compound & space group & case & functional & result \\
\hline
Au2ZnGa & Fm-3m & - & ML-r²SCAN & imaginary part of the interband dielectric function at 5 eV 3.41 \\
Sr3Zr3V2Zn6Cr & P31m & - & ML-GGA-PBEsol & average volume per atom 20.4 Å³ per atom \\
Ca9HfZn3Ga3 & Fmmm & - & ML-r2SCAN+rVV10 & visible light transmission (VLT) through a 10 nm film 40.4 % \\
Ca3Ru4Si4 & I-43m & - & ML-r²SCAN & binding energy per atom relative to free atoms (SOC included) 5.19 eV/atom \\
Sn3TeS8 & R3m & - & ML-r2SCAN+rVV10 & single-crystal elastic constant C33 40 GPa \\
LaZn4Ge3 & P4/mmm & - & ML-r²SCAN & R at λ = 550 nm 57.3 % \\
Mg5Ag4In & P4/mmm & - & ML-r²SCAN & single-crystal elastic constant C13 57 GPa \\
MnHg3O6 & Cmmm & - & ML-r2SCAN+U & Poisson coefficient 0.392 \\
K2BaMgSb2 & Pmc21 & neutral magnesium vacancy (V_Mg) & ML-r2SCAN+rVV10 & net magnetic moment of the vacancy supercell relative to the pristine supercell 0.005 Bohr magnetons \\
Pa2NiGaO6 & R3 & - & ML-r2SCAN+U & energy separation to the next valence band of the same spin 1.401 eV \\
CaAg11Al & Pbam & - & ML-r²SCAN & imaginary part of the interband dielectric function at 0.75 eV 66 \\
ZnGeSeO6 & P312 & - & ML-r²SCAN & electronic polarizability volume 10.8 Å³ per formula unit \\